Estimates for ideal, clean interfaces

formula & functional & remark & work of separation [J/m²] \\
\hline
Sc(0001)–Pd$_2$Si(11$\bar{2}$1) interface & ML-predicted r²SCAN+rVV10 & this method has passed no lab check, and failed one on pairs that react & 3.73 \\
ZnTe(111)A (F$\bar{4}$3m) on CdS(0001)A (P6$_3$mc) & ML-predicted r²SCAN+rVV10 & - & 1.32 \\
Im-3m Cr(111) on P63/mcm Hf5Ge3(0001) & ML-predicted r²SCAN+rVV10 & - & 3.55 \\
Ni$_3$P(100) (I$\bar{4}$) on Zr$_3$O(11$\bar{2}$3) (R$\bar{3}$c) & ML-predicted r²SCAN+rVV10 & - & 4.03 \\
TaGe$_2$(10$\bar{1}$0) (P6$_2$22) on La$_2$SiO$_5$(100) (P2$_1$/c) & ML-predicted r²SCAN+rVV10 & this method failed a lab check: work of separation & 1.4 \\
Pb(111) (Fm$\bar{3}$m) on Y$_2$BiO$_2$(103) (I4/mmm) & ML-predicted r²SCAN+rVV10 & - & 0.76 \\
PrPt$_2$(111) (Fd$\bar{3}$m) on Au(111) (Fm$\bar{3}$m) & ML-predicted r²SCAN+rVV10 & - & 2.84 \\
Mn$_2$Au(110) (I4/mmm) on Mg$_2$PN$_3$(100) (Cmc2$_1$) & ML-predicted r²SCAN+rVV10 & this method failed a lab check: work of separation & 1.18 \\
Na(100) (Im$\bar{3}$m) on IrO$_2$(110) (P4$_2$/mnm) & ML-predicted r²SCAN+rVV10 & - & 2.3 \\
Dy$_2$O$_3$(110) (Ia$\bar{3}$) on SrF$_2$(111) (Fm$\bar{3}$m) & ML-predicted r²SCAN+rVV10 & - & 1.05 \\
SrHBr(001) (P4/nmm) on InSe(0001) (R3m) & ML-predicted r²SCAN+rVV10 & - & 0.17 \\
MoC(11$\bar{2}$0) (P$\bar{6}$m2) on TaNi$_3$(001) (Pmmn) & ML-predicted r²SCAN+rVV10 & - & 4.41 \\
P63/mmc Ti3SiC2(0001) on Im-3m Nb(111) & ML-predicted r²SCAN+rVV10 & - & 5.14 \\
Os(0001) (P6$_3$/mmc) on Ti$_5$Si$_3$(0001) (P6$_3$/mcm) & ML-predicted r²SCAN+rVV10 & - & 5.43 \\
SrY$_2$O$_4$(001) (Pnma) on Ge(111) (Fd$\bar{3}$m) & ML-predicted r²SCAN+rVV10 & - & 1.37 \\
NbSe$_2$(0001) (P6$_3$/mmc) on CoSn$_2$(100) (I4/mcm) & ML-predicted r²SCAN+rVV10 & - & 0.77 \\
P-3m1 HfTe2(0001) on Pm-3m CoAl(110) & ML-predicted r²SCAN+rVV10 & - & 0.89 \\
Pd$_3$Te$_2$(010) (Cmcm) on ZrW$_2$(111) (Fd$\bar{3}$m) & ML-predicted r²SCAN+rVV10 & - & 3.71 \\
Pm-3m SrTl(110) on Pbcn V2C(010) & ML-predicted r²SCAN+rVV10 & - & 2.4 \\
Ta$_6$S(100) (C2/c) on AlP(110) (F$\bar{4}$3m) & ML-predicted r²SCAN+rVV10 & this method failed a lab check: work of separation & 2.28 \\
I41/amd Sn(100) on P-3m1 Co2AlSi2(11-20) & ML-predicted r²SCAN+rVV10 & - & 1.72 \\
Cmcm BaPd(010) on I4/mmm VNi3(001) & ML-predicted r²SCAN+rVV10 & - & 1.85 \\
Ag(111) (Fm$\bar{3}$m) on Sr(10$\bar{1}$1) (P6$_3$/mmc) & ML-predicted r²SCAN+rVV10 & - & 1.56 \\
FeAl$_6$(001) (Cmcm) on Y$_5$Si$_3$(10$\bar{1}$0) (P6$_3$/mcm) & ML-predicted r²SCAN+rVV10 & - & 2.63 \\